Predictions of a model fitted to DFT for real and hypothetical materials (not calculations)

When a (101)-oriented YCu₂Zn₂ surface (I4/mmm, tetragonal) is calculated with ML-r2SCAN, the tensile surface stress τ averaged over in-plane directions is 0.74 N/m.
We ran ML-r2SCAN on the (021) surface of InSn3Sb (C2/m) and found that its tensile surface stress τ averaged over in-plane directions is 0.42 N/m.
When the (001) surface of SnO2 (Pbcn) is calculated with ML-r2SCAN, the tensile surface stress τ averaged over in-plane directions is 1.47 N/m.
We ran ML-r2SCAN on a (0001)-oriented La₃SiN surface (P6₃/mmc, hexagonal) and found that its tensile surface stress τ averaged over in-plane directions is 0.43 N/m.
When a (100)-oriented TiMnGe₂ surface (Pbam, orthorhombic) is calculated with ML-r2SCAN, the tensile surface stress τ averaged over in-plane directions is 0.93 N/m.
We ran ML-r2SCAN on a (110)-oriented SrMoSi surface (P2₁3, cubic) and found that its tensile surface stress τ averaged over in-plane directions is 0.73 N/m.
We ran ML-r2SCAN on a (101̄2)-oriented Sr₆YN₅ surface (P6₃/mcm, hexagonal) and found that its tensile surface stress τ averaged over in-plane directions is 0.56 N/m.
When a (001)-oriented C₁₀H₁₂Cl₂CuO₆ surface (C2/c, monoclinic) is calculated with ML-r²SCAN+rVV10, the tensile surface stress τ averaged over in-plane directions is 0.05 N/m.